crystal & functional & remark & electron barrier from the first layer into the second [eV] \\
\hline
CaSn$_{0.25}$Zr$_{0.75}$O$_3$/BaGeO$_3$ heterojunction on a (001) BaSnO$_3$ substrate & an ML model of a dielectric-dependent hybrid + SOC & this method failed a lab check & -3.9 \\
Ag$_{0.5}$K$_{0.5}$NbO$_3$/Ba$_{0.5}$Sr$_{0.5}$Hf$_{0.75}$Ti$_{0.25}$O$_3$ heterojunction on a (001) NdScO$_3$ substrate & an ML model of a dielectric-dependent hybrid + SOC & this method failed a lab check & 1.4 \\
BaZrO$_3$/SrHf$_{0.25}$Zr$_{0.75}$O$_3$ heterojunction on a (001) Ba$_{0.5}$Sr$_{0.5}$Sn$_{0.25}$Ti$_{0.75}$O$_3$ substrate & an ML model of a dielectric-dependent hybrid + SOC & this method failed a lab check & 0.7 \\
Ag$_{0.5}$K$_{0.5}$NbO$_3$/SrGe$_{0.25}$Ti$_{0.75}$O$_3$ heterojunction on a (001) SrTiO$_3$ substrate & an ML model of a dielectric-dependent hybrid + SOC & this method failed a lab check & 0.7 \\
NaTaO3/PbHfO3 on Sr0.5Pb0.5Zr0.25Hf0.75O3(001) & an ML model of a dielectric-dependent hybrid + SOC & this method failed a lab check & 0.3 \\
LaScO$_3$/BaTi$_{0.75}$Hf$_{0.25}$O$_3$ heterojunction on a (001) SrZr$_{0.75}$Sn$_{0.25}$O$_3$ substrate & an ML model of a dielectric-dependent hybrid + SOC & this method failed a lab check & -2.7 \\
Bi$_{0.5}$Y$_{0.5}$ScO$_3$/KTaO$_3$ heterojunction on a (001) SrTiO$_3$ substrate & an ML model of a dielectric-dependent hybrid + SOC & this method failed a lab check & -1.5 \\
Sr$_{0.5}$Ba$_{0.5}$HfO$_3$/LaSc$_{0.75}$Ga$_{0.25}$O$_3$ heterojunction on a (001) Sr$_{0.5}$Pb$_{0.5}$SnO$_3$ substrate & an ML model of a dielectric-dependent hybrid + SOC & this method failed a lab check & 0.8 \\
β-Al0.75Ga1.25O3/β-Al0.75In0.25GaO3 on β-AlIn0.25Ga0.75O3(001) & an ML model of a dielectric-dependent hybrid + SOC & this method failed a lab check & -0.2 \\
Sr$_{0.5}$Ca$_{0.5}$Hf$_{0.5}$Sn$_{0.5}$O$_3$/CaSn$_{0.5}$Hf$_{0.5}$O$_3$ heterojunction on a (001) BaTiO$_3$ substrate & an ML model of a dielectric-dependent hybrid + SOC & this method failed a lab check & 0.0 \\
KNb$_{0.25}$Ta$_{0.75}$O$_3$/YLuO$_3$ heterojunction on a (001) SrTiO$_3$ substrate & an ML model of a dielectric-dependent hybrid + SOC & this method failed a lab check & 3.5 \\
Pb$_{0.5}$Sr$_{0.5}$TiO$_3$/Ag$_{0.5}$K$_{0.5}$NbO$_3$ heterojunction on a (001) LaAlO$_3$ substrate & an ML model of a dielectric-dependent hybrid + SOC & this method failed a lab check & -0.6 \\